All values below are estimates from a machine-learned model of what the named method would give, not calculations or measurements. Some random noise has been added.

The ML-HSE06 neutral-pair binding energy (positive when the pair is more stable than its separate neutral parts) for a single Be atom replacing Ge and Li occupying one Ge site in adjacent positions in the SiGe, ordered as zinc blende (the real alloy is random) lattice is 0.8 eV.
ML-HSE06 total binding energy (neutral cluster relative to all its separate neutral parts, positive if bound) for the GeC3V cluster in silicon: 1.81 eV.
ML-HSE06 pair stabilization energy (energy saved by combining two neutral defects into a neutral complex) for the Be-on-Ge substitution and the Cu_i defect side by side in Ge (Fd-3m): about 1.9 eV.
Based on ML-HSE06, the interstitial-to-cluster binding energy for the vacancy-dopant cluster Bi2V in silicon after capturing one Au atom in an interstitial position (remark: all defects neutral) is estimated at 3.5 eV.
